CsHg$_{3}$Zn$_{3}$GeAs$_{3}$Se$_{12}$ in I$\bar{4}$, temperature: 300 | ML-r2SCAN+rVV10 | mean lattice thermal conductivity with one isotope of each element at 300 K by the Boltzmann equation in r2SCAN 0.4 W/(m K)